Surrogate-model predictions

N_int(+5) in SrTiO3 (tetragonal) was studied in ML-estimated r2SCAN, where its migration barrier equals 1.41 eV.
A sodium atom occupying a gallium site paired with interstitial lithium in In0.5Ga0.5As, with In and Ga in alternate (001) planes (the real alloy is mostly random) was studied in ML-predicted HSE06, where its binding energy, neutral complex from neutral partners equals 1.17 eV.
Cu on Zn's site next to Ge on Zn's site in zinc-blende ZnSe was studied in ML-estimated HSE06, where its binding energy of the pair in charge state +1 equals 0.86 eV.
Be on Sn's site next to Sc on Sn's site in α-SnO [P4/nmm] was studied in ML-HSE06, where its binding energy (positive if they attract) (Be_Sn(0) + Sc_Sn(-1) → Be_Sn–Sc_Sn(-1)) equals 0.31 eV.
Interstitial C diffusion in BeO [P63mc] (wurtzite, charge +4) was studied in surrogate r2SCAN, where its energy barrier for diffusion (excluding formation) equals 2.65 eV.
Within ML-estimated HSE06, aluminum on the gallium site next to a nitrogen interstitial in zinc-blende GaP is found to have a binding energy (positive if they attract) (Fermi level at the conduction band's bottom) of 0.39 eV.
The first-neighbour pair formed by one Al atom in place of a host Hf atom and Cu at an interstitial site in monoclinic HfO2 was studied in ML-HSE06, where its binding energy (attraction positive) for Al_Hf(-1) + Cu_i(+1) → Al_Hf–Cu_i(0) equals 1.07 eV.
Within ML-predicted HSE06, a nearest-neighbor pair of an O_i interstitial and Sb on the Zr site in baddeleyite (ZrO2) (remark: shallow levels aren't counted) is found to have a +1/-1 charge-state transition energy above the VBM of 2.15 eV.
Antimony on the silicon site paired with a copper atom at an interstitial site in c-Si was studied in ML-predicted HSE06, where its energy released by the reaction Sb_Si(+1) + Cu_i(+1) → Sb_Si–Cu_i(+2) equals -0.4 eV.
Within ML-HSE06, the Ta_Zr-Fe_i pair in Hf0.5Zr0.5O2 in hafnia's polar orthorhombic form, with Hf and Zr in alternate (001) planes is found to have a stabilization energy of the pair in Ta_Zr(+1) + Fe_i(+1) → Ta_Zr–Fe_i(+2) of -0.05 eV.
Within ML-HSE06, a K interstitial beside a V_Zn vacancy in crystalline InGaZnO4, with Ga and Zn ordered in rows is found to have a complex binding energy with E_F at the conduction band's bottom of 2.01 eV.
The nearest-neighbour configuration of a single Sn atom replacing In and interstitial Fe in bixbyite In2O3 was studied in ML-HSE06 (remark: shallow levels aren't counted), where its thermodynamic +3/+2 level above the valence band equals 1.55 eV.
The Li_Ga-Lu_Ga complex in zinc-blende GaSb was studied in ML-estimated HSE06 (remark: shallow levels aren't counted), where its thermodynamic -1/-2 level above the valence band equals 0.15 eV.
The complex formed by the vanadium interstitial and W-site C in 2H-tungsten(IV) sulfide [#194] was studied in ML-predicted hybrid DFT (HSE06) (remark: shallow levels aren't counted), where its transition level above valence band (+1/0) equals 0.51 eV.
Within surrogate HSE06, the 1NN complex of substitutional As on the Ga site with the V_As defect in zinc-blende GaAs is found to have an association energy for As_Ga(+1) + v_As(+1) → As_Ga–v_As(+2) of 0.97 eV.
Within ML-estimated HSE06, a single Se atom replacing O directly beside C on the Si sublattice in α-quartz SiO2 is found to have a binding energy of the +1 complex of 1.51 eV.
Within ML-estimated HSE06, a complex of one Li atom in an interstitial position and Si on the C sublattice at nearest-neighbour separation in cubic diamond (C) (remark: shallow levels aren't counted) is found to have an energy of the +1/0 transition above the valence band top of 4.32 eV.
An extra, interstitial fluorine atom beside a carbon interstitial in hexagonal La2O3 was studied in ML-HSE06, where its binding energy in the neutral charge state equals 2.4 eV.
Within surrogate HSE06, interstitial N immediately neighbouring substitutional Ta on the C site in 4H-SiC is found to have an association energy for Ta_C(+2) + N_i(+1) → Ta_C–N_i(+3) of 0.18 eV.
Within surrogate HSE06, one Au atom in place of a host Ge atom directly beside one In atom in place of a host Si atom in zinc-blende SiGe (an ordered alloy) is found to have a binding energy for Au_Ge(+1) + In_Si(-1) → Au_Ge–In_Si(0) of 0.91 eV.
Within estimated HSE06, W on Ca's site next to interstitial Cu in fluorite CaF2 (remark: shallow levels aren't counted) is found to have a +2/+1 charge-state transition energy above the VBM of 5.98 eV.
Within ML-HSE06, B on Al's site next to B on Al's site in zinc-blende AlAs [F-43m] is found to have a binding energy in the neutral charge state of -0.13 eV.
Within ML-HSE06, the Li_Y-Li_i complex in cubic Y2O3 [Ia-3] (remark: shallow levels aren't counted) is found to have an energy of the +1/0 transition above the valence band top of 0.93 eV.
W in place of one Al atom beside Si on the Al site in theta-Al2O3 was studied in estimated HSE06, where its complex binding energy for total charge -1 equals 1.04 eV.
The nearest-neighbour configuration of Se occupying one O site and O at an interstitial site in zircon, ZrSiO4 was studied in estimated HSE06, where its pair binding energy (Se_O(+2) + O_i(0) → Se_O–O_i(+2)) equals 2.1 eV.
Be on Al's site next to interstitial Cr in 2H-AlN was studied in estimated HSE06, where its binding energy (Fermi level at the valence band's top) equals 1.7 eV.
Fe on interstitial sites, q = +2 in zinc-blende ZnTe was studied in ML-r2SCAN, where its migration barrier equals 0.64 eV.
Within estimated HSE06, an O atom at an interstitial site beside B on the Ga site in β-Ga2O3 is found to have a binding energy with the Fermi level at the conduction band's bottom of 0.63 eV.
Within surrogate HSE06, Mg on the Al sublattice and the Cu interstitial side by side in rhombohedral LaAlO3 [R-3c] is found to have a binding energy of the complex formed via Mg_Al(-1) + Cu_i(+2) → Mg_Al–Cu_i(+1) of 0.56 eV.
The Re_Zn-V_Zn pair in sphalerite (ZnS) was studied in ML-predicted HSE06, where its binding energy (positive if they attract) (Re_Zn(+1) + v_Zn(0) → Re_Zn–v_Zn(+1)) equals 0.83 eV.
N on O's site next to interstitial Fe in wurtzite ZnO was studied in estimated HSE06 (remark: shallow levels aren't counted), where its thermodynamic +2/+1 level above the valence band equals 1.1 eV.
Interstitial vanadium diffusion in yttrium aluminium garnet [Ia-3d] (garnet, q=+5) was studied in ML-predicted DFT-HSE06, where its migration barrier equals 1.48 eV.